Crystal	Method	Remark	Schottky barrier Φn [eV]
PdTe2/ML SnS2 junction	ML-r2SCAN+rVV10 with HSE06 band edges	this method failed a lab check	0.3
TaN(110)/ML PbI2 junction	ML-r2SCAN+rVV10 with HSE06 band edges	this method failed a lab check	1.0
Re(0001)/ML phosphorene junction	ML-r2SCAN+rVV10 with HSE06 band edges	this method failed a lab check	0.5
monolayer BiOBr on Rh(111)	ML-r2SCAN+rVV10 with HSE06 band edges	this method failed a lab check	-0.3